# Predictions of a model fitted to DFT for known or invented materials

Na₆LiSc₁₄As₇S₁₄ in No. 146 / ML-r²SCAN+rVV10 / formation enthalpy: -1.8 eV/atom
TaSi in No. 71, (110) slab / ML-r2SCAN / surface energy γ: 2.0 J/m²